formula  space group  functional  visible transmittance T_vis at a film thickness of 10 nm [%]
P1 Pd4 Pt1  I4/mmm  ML-r2SCAN  26.5
ScMnCo  Imma  ML-r2SCAN  21.7
Ag3 Ir4 La2 Zr1  P1  ML-r2SCAN  21.6
Ge1 In4 La12 Zr7  Cm  ML-r2SCAN  20.5
Ba10 In1 Sb6  P-31m  ML-r2SCAN  44.0
Al7 In1 La2  P-4m2  ML-r2SCAN  17.1
Ga4 La1 Nb1 Ru2  R-3m  ML-r2SCAN  24.4
Ca3 Fe2 Pt7  R-3m  ML-r2SCAN  22.6
Co2 Mo1 Zn2  Cmmm  ML-r2SCAN  15.2
Al4 Nb2 W3  P6/m  ML-r2SCAN  19.1
Ca5LaZn6  Cmmm  ML-r2SCAN  33.7
Ga1 K2 Pd6  P-3m1  ML-r2SCAN  30.1